| Formula | Symmetry | Method | Result |
|---|---|---|---|
| Al₂Li₂RbCsF₁₀ | P1 | ML-r²SCAN+rVV10 and HSE06 | optical dielectric constant 1.94 |
| C₁₁H₇Br₂N₅O₆ | P1̄ | ML-r2SCAN meta-GGA | optical dielectric constant 3.25 |
| Sr3In2N4 | Pm-3m | ML-HSE06 hybrid DFT | optical dielectric constant 6.30 |
| Zr₂Na₆O₇ | P2/c | ML-r2SCAN meta-GGA | ε∞ (r2SCAN) 3.08 |
| MgThAsN | P3m1 | ML-r²SCANh | optical dielectric constant 8.3 |
| tricalcium tungstate | P4₂/mnm | ML-HSE06 hybrid DFT | optical dielectric constant 3.68 |
| VLi₂NaF₆ | R3 | ML-HSE06 hybrid DFT | optical dielectric constant 2.08 |
| Pd₂YS₄ | P2₁/m | ML-r2SCAN meta-GGA | ε∞ (r2SCAN) 11.8 |
| AlGaMgO₄ | I4̄ | ML-r²SCAN and r²SCAN+rVV10 | optical dielectric constant 2.82 |
| Ca₄HoO₁₀Al₃ | Cm | ML-r2SCAN meta-GGA | optical dielectric constant 3.26 |
| AgFrS | P6̄m2 | ML-HSE06 hybrid DFT | optical dielectric constant 4.88 |
| In₃ZnAl₅SiN₁₀ | P1̄ | ML-r2SCAN meta-GGA | optical dielectric constant 5.07 |
| LaGdO3 | Pm-3m | ML-r²SCAN+U | optical dielectric constant 4.32 |
| Yb₃AgF₁₀ | Fm3̄m | ML-HSE06 hybrid DFT | optical dielectric constant 2.44 |
| Ru₂SmBa₃O₉ | P6₃/mmc | ML-r²SCAN and HSE06 | optical dielectric constant 5.37 |
| KPb₄As₃O₁₂ | P6₃ | ML-r2SCAN meta-GGA | ε∞ (r2SCAN) 3.94 |
| Pb2ZnGe2O7 | R-3c | ML-r2SCAN meta-GGA | optical dielectric constant 4.14 |
| Li2TlSnS4 | I-4 | ML-r2SCAN meta-GGA | optical dielectric constant 5.61 |
| Hg₃K₂Te₄ | Pm | ML-r2SCAN meta-GGA | ε∞ (r2SCAN) 7.99 |
| In₂CdAg₂S₅ | Cm | ML-r2SCAN meta-GGA | optical dielectric constant 6.66 |
| GaOF | Pnma | ML-r²SCAN and r²SCAN+rVV10 | optical dielectric constant 2.94 |
| ZnMg₁₅S₁₆ | P4̄2m | ML-r2SCAN meta-GGA | optical dielectric constant 3.87 |
| Sn₆Ge₁₀C₃S₁₈ | P3̄ | ML-HSE06 hybrid DFT | optical dielectric constant 7.68 |
| Mg6MnO8 | Fm-3m | ML-r²SCAN+U | optical dielectric constant 3.42 |
| YCeLi₂Se₄ | P2/m | ML-r2SCAN meta-GGA | optical dielectric constant 5.87 |
| Cu₈Al₈Te₁₂Se₃S | P2₁ | ML-r²SCAN and r²SCAN+rVV10 | optical dielectric constant 8.0 |
| NaGdS₂O₈ | P2₁/m | ML-r2SCAN meta-GGA | ε∞ (r2SCAN) 2.63 |
| Be₄SiO₃N₂ | R3̄m | ML-r²SCANh | optical dielectric constant 3.43 |
| Li4Ag6Mo5S20 | Cmcm | ML-r2SCAN meta-GGA | ε∞ (r2SCAN) 5.49 |
| GaAmO₃ | R3̄c | ML-r²SCANh | optical dielectric constant 4.83 |
| lanthanum diarsenide | P2₁/c | ML-r²SCAN and r²SCAN+rVV10 | optical dielectric constant 16.0 |
| Sn₈MgBa₁₅O₃₂ | Cm | ML-r2SCAN meta-GGA | optical dielectric constant 3.93 |